| Compound | Space group | System | Theory | Remark | Result |
|---|---|---|---|---|---|
| Zn0.1875Cd0.8125S/In0.25Al0.75As on Ge0.875Sn0.125(110) | - | - | ML-HSE06 + SOC | this method failed a lab check | barrier height for electrons going from the first layer to the second layer 0.86 eV |
| amorphous Si50Ca33Al17 oxynitride with 30% N | - | - | ML-r²SCAN+rVV10 | a learned potential made the glass | formation energy per atom (E_form) -2.59 eV/atom |
| Y2SiSe | R-3m | - | an ML model of the bands' velocities (r²SCAN, with PBEsol's spin-orbit correction) | - | unscreened plasma frequency ω_p from the r²SCAN functional 2.05 eV |
| interface between VGe2 and ZnO(0001) | - | - | ML-r²SCAN with HSE06 band edges | this method failed a lab check | n-type barrier height -0.52 eV |
| Cr3Ir5 | P-43m | - | ML-r²SCAN | - | ħω_p 3.90 eV |
| Ca2ZrO4 | P2_1/c | - | ML-r²SCAN and HSE06 | - | clamped-ion dielectric permittivity ε(∞) 3.68 |
| CaAu8 | I4/mmm | (001) face | ML-r²SCAN | - | E_vac − E_F 4.89 eV |
| bilayer Sr3Fe2O5Br2 | - | - | ML-r²SCAN+rVV10 | this method failed a lab check | work of separation 0.317 J/m2 |
| Mg5Se4Al4 | C2/m | (110) surface | ML-r²SCAN | - | r²SCAN adsorption energy of H -0.27 eV |
| Hf2V2SiC3 | P6_3/mmc | neutral vacant Si site, Si-rich chemical potentials | ML-r²SCAN | - | formation energy 1.16 eV |
| Tl(0001)–1L MoS2 interface | - | - | ML-r²SCAN+rVV10 | - | W_ad (unrelaxed) 0.50 J/m2 |
| SrMg9Ag3 | C2/m | - | ML-r²SCAN | - | ρ(300 K) 13.7 μΩ·cm |